ML ZrNCl supported on Pb(100)
functional: ML-r2SCAN+rVV10
rigid work of separation: 0.28 J m-2